Surrogate-model predictions for materials that may not exist (not first-principles results):

1. SrPt4P6 (#148): ML-HSE06 estimated energy gap 0.91 eV